Machine-learning estimates, not calculations

ML-HSE06 gives a complex of substitutional Ta on the Cu sublattice and Y in place of one Cu atom in cuprite Cu2O (remark: shallow levels aren't counted) a transition level above valence band (+2/+1) of 1.25 eV.
estimated HSE06 predicts that a single Ni interstitial adjacent to a single Se atom replacing C in 4H-SiC (P63mc) (remark: shallow levels aren't counted) has a 0/-1 thermodynamic level (from VBM) of 3.07 eV.